Estimates for ideal, clean interfaces

| Compound | Functional | Work of separation per unit area [J/m^2] |
|---|---|---|
| monoclinic ScNbO4(010)/cubic Y2Ti2O7(100) | ML-estimated r2SCAN+rVV10 | 1.5 |
| rhombohedral RbSmO2(10-14)/monoclinic Cu2SiSe3(010) | ML-estimated r2SCAN+rVV10 | 0.8 |